These calculated values have been blurred a little, so none is exact

Crystal, Case, Method, Remark, (4+/2+) defect level above the top of the valence band [eV]
m-HfO₂, Ca–S defect pair (Ca_Hf–S_O), approximate HSE, Ca_Hf–S_O(+4) may not be converged, 1.23